Properties predicted by machine learning for possibly hypothetical materials (not simulated directly)

Calculations on Cu3Au(111) on ZnF2(110) (rutile structure) with ML-r2SCAN+rVV10 (remark: this method failed a lab check) yield an interface separation energy of 0.67 J/m^2.